Estimated by a model fitted to DFT

[ML-r²SCAN+rVV10] Mg₂V₂O₇(001) with a Nb(110) overlayer (remark: this method failed a lab check: work of separation): ideal work of separation (W_sep) = 2 J m-2
[ML-r²SCAN+rVV10] Nd₂O₂Te(103) with a Zr₅Al₃C(101̄1) overlayer (remark: this method failed a lab check: work of separation): ideal work of separation (W_sep) = 1.7 J m-2
[ML-r²SCAN+rVV10] CoGa(111) with a Cu(100) overlayer: ideal work of separation (W_sep) = 3.3 J m-2
[ML-r²SCAN+rVV10] TiRu(100) with a Tm(101̄1) overlayer: ideal work of separation (W_sep) = 4.1 J m-2
[ML-r²SCAN+rVV10] I4/mmm ZrAl3(001) on I4/mcm Cr5B3(112): ideal work of separation (W_sep) = 4 J m-2
[ML-r²SCAN+rVV10] Pd₇Se₄(110) with an IrGe₄(0001) overlayer: ideal work of separation (W_sep) = 2.4 J m-2
[ML-r²SCAN+rVV10] RbErS₂(0001) with a BeS(111)A overlayer: ideal work of separation (W_sep) = 0.3 J m-2
[ML-r²SCAN+rVV10] Bi₂Ru₂O₇(111) with an Y₄C₅(010) overlayer: ideal work of separation (W_sep) = 3.8 J m-2
[ML-r²SCAN+rVV10] Pt(111) coating on anti-anatase-type Mo₂N(100) (remark: this method has passed no lab check, and failed one on pairs that react): separation work = 4 J m-2
[ML-r²SCAN+rVV10] Zr₉S₂(001) with a fcc Co(100) overlayer: ideal work of separation (W_sep) = 4 J m-2
[ML-r²SCAN+rVV10] Bi(0001) with a ScAs(100) overlayer: ideal work of separation (W_sep) = 0.5 J m-2
[ML-r²SCAN+rVV10] Ti(101̄1) with a MnIr(112) overlayer: ideal work of separation (W_sep) = 5 J m-2
[ML-r²SCAN+rVV10] hexagonal La(0001) with a SmRh(111) overlayer: ideal work of separation (W_sep) = 2.8 J m-2
[ML-r²SCAN+rVV10] YMg(111) with a Co₂Si(001) overlayer: ideal work of separation (W_sep) = 3 J m-2
[ML-r²SCAN+rVV10] CuAlTe₂(110) with a TaNi₃(010) overlayer (remark: this method failed a lab check: work of separation): ideal work of separation (W_sep) = 2.6 J m-2
[ML-r²SCAN+rVV10] I4/m Nb4N5(001) on P4/mbm Nb3Si2(100): ideal work of separation (W_sep) = 3.5 J m-2